README: all listed values are machine-learned estimates of what the stated method would give and should not be cited as calculations or measurements. Some random noise has been added.

We report the surrogate HSE06 pair stabilization energy (energy saved by combining two neutral defects into a neutral complex) for bulk 2H-WS2 with substitutional Sb on the W site sitting right next to Co at an interstitial site as 1.00 eV.
The value we adopt for the surrogate HSE06 binding energy of one Pt atom in place of a host Si atom in the first coordination shell of Cr at a site normally held by Ge in SiGe, ordered as zinc blende (the real alloy is random) (remark: all defects neutral) is 0.8 eV.
Checked the surrogate HSE06 trapping energy (energy released when the neutral cluster binds one more neutral interstitial) for an interstitial Mn atom added to a dopant-vacancy complex of composition Bi4V in Ge and got 0.7 eV.
For the relaxed interfacial work of separation for α-cristobalite-type SiO2(101) covered first with an amount of N equivalent to 1.25 ML and then with Pt(001) (remark: not checked against measurements), the surrogate r2SCAN value is about 0.1 J/m².
Question: For a defect pair in Si (Fd-3m) with Sc on a host lattice site next to Te occupying one Si site, what is the complex binding energy (sum of the two neutral formation energies minus that of the neutral pair) in surrogate HSE06? Answer: 2.7 eV.
Estimated interface segregation energy for one Zn atom in an interstitial position at the interface between Sb and Si(110) (remark: an idealized interface) (surrogate r2SCAN): -2.05 eV.
If surrogate HSE06 is used for the Nb_Mo substitutional defect immediately neighbouring the Au-on-Mo substitution in monolayer MoS2, the resulting association energy (energy released on pairing, with all species neutral) is 1.0 eV.
For a vacant site bordered by one Sn and one In in substitutional positions in germanium, we find the surrogate HSE06 full dissociation energy (cost of separating the cluster into a vacancy and individual dopants, all neutral) to be 1.5 eV.
Method: surrogate r2SCAN; property: bulk-to-interface transfer energy (dopant energy at the best interface site minus that in the semiconductor); structure: substitutional Sb on the Si site at the junction of PdSi (MnP type) and Si(110) (remark: an idealized interface); value: about -0.92 eV.
